compound	space group	functional	incompressibility [GPa]
ScCuAuZn	No. 216	ML-r2SCAN meta-GGA	120
SrNiAlSi2	No. 129	ML-r2SCAN meta-GGA	90